Machine-learning estimates, not calculations

Q: What does ML-estimated r2SCAN give for As migration by the vacancy mechanism in Au (Fm-3m) (fcc, on Au's site, paired with a vacancy of Au)?
A: The activation energy for migration is 0.58 eV.

Task: estimate the ML-predicted r2SCAN result for tungsten migration by the vacancy mechanism in YOF (R-3m) (rhombohedral, on Y's site, paired with a vacancy of Y, charge 0).
Answer: energy barrier for diffusion (excluding formation) 3.53 eV

Q: What does ML-predicted r2SCAN give for Zr atom at an interstitial site carrying total charge 0 in zinc-blende ZnSe?
A: The activation energy for migration is 1.26 eV.

Task: estimate the ML-predicted r2SCAN result for Zr on C moving with a neighbouring V_C, q = 0 in C (Fd-3m) (diamond-cubic).
Answer: migration enthalpy 9.89 eV